Estimates for ideal, clean interfaces

rhombohedral KErS₂(0001) covered by InSe(0001) (P6₃/mmc) was studied in ML-r²SCAN+rVV10, where its W_sep equals 0.24 J m-2.
Within ML-r²SCAN+rVV10, tetragonal CoPt(001) covered by cubic LiZn(100) is found to have a W_sep of 3.28 J m-2.
orthorhombic TiSi(001) covered by cubic LuPd(100) was studied in ML-r²SCAN+rVV10, where its W_sep equals 2.78 J m-2.
Within ML-r²SCAN+rVV10, Fm-3m Pt(110) on Pnma SrTa2O6(100) (remark: this method failed a lab check: work of separation) is found to have a W_sep of 1.49 J m-2.
orthorhombic YGe₃(010) covered by cubic HoS(100) was studied in ML-r²SCAN+rVV10, where its W_sep equals 2.3 J m-2.
cubic InSb(100) covered by cubic Co₂MnSi(110) was studied in ML-r²SCAN+rVV10 (remark: this method failed a lab check: work of separation), where its W_sep equals 1.78 J m-2.
Within ML-r²SCAN+rVV10, tetragonal NdOCl(001) covered by orthorhombic SrSnO₃(010) is found to have a W_sep of 0.73 J m-2.
rhombohedral Bi₃Se₄(0001) covered by tetragonal TiAl₃(001) was studied in ML-r²SCAN+rVV10, where its W_sep equals 2.02 J m-2.
orthorhombic TlAgTe(100) covered by rhombohedral Al₂O₃(011̄2) was studied in ML-r²SCAN+rVV10, where its W_sep equals 0.53 J m-2.
Within ML-r²SCAN+rVV10, hexagonal Ti₂AlN(0001) covered by cubic AuZn(110) is found to have a W_sep of 4.18 J m-2.
Within ML-r²SCAN+rVV10, orthorhombic Ni₃B(010) covered by monoclinic TaTe₂(201̄) is found to have a W_sep of 1.94 J m-2.
Fm-3m Pd(111) on F-43m GaAs(100) was studied in ML-r²SCAN+rVV10 (remark: this method failed a lab check: work of separation), where its W_sep equals 2.97 J m-2.
Within ML-r²SCAN+rVV10, orthorhombic RbO(011) covered by hexagonal Ti₃Al(0001) (remark: this method failed a lab check: work of separation) is found to have a W_sep of 0.51 J m-2.
tetragonal YB₄(100) covered by cubic Pd(110) was studied in ML-r²SCAN+rVV10, where its W_sep equals 4 J m-2.
cubic Na₃OCl(110) covered by hexagonal Lu(0001) was studied in ML-r²SCAN+rVV10 (remark: this method failed a lab check: work of separation), where its W_sep equals 1.23 J m-2.
hexagonal MoS₂(0001) covered by tetragonal BaHI(001) was studied in ML-r²SCAN+rVV10, where its W_sep equals 0.19 J m-2.